Crystal  Space group  System  Functional  Work function Φ [eV]
Nb6FAl  Pm-3  (221) facet  ML-r2SCAN  3.71
K3Au2Te4  Pnnm  (121) surface  ML-r2SCAN  4.34